Surrogate-model predictions

Q: What does estimated HSE06 hybrid DFT give for a pair made of Mn at the Al position and K in an interstitial position in θ-Al2O3 (remark: shallow levels aren't counted)?
A: The (+/0) CTL above the VBM is 2.62 eV.

Task: estimate the ML-estimated HSE06 hybrid DFT result for a pair made of Nb at the Hf position and Ti at the Hf position in HfO2 (hafnium oxide) (space group Pca2_1) (remark: shallow levels aren't counted).
Answer: (3+/2+) CTL above the VBM 0.31 eV

Task: estimate the ML-predicted HSE06 hybrid DFT result for a pair made of Si at the Hf position and Sr at the Zr position in HfZrO4 (hafnium zirconium oxide) (space group Pc) (an ordered alloy) (remark: shallow levels aren't counted).
Answer: (0/2−) CTL above the VBM 1.59 eV

Q: What does ML-estimated HSE06 hybrid DFT give for a pair made of P at the N position and S at the N position in Si2N2O (space group Cmc2_1) (remark: shallow levels aren't counted)?
A: The (2+/+) CTL above the VBM is 0.47 eV.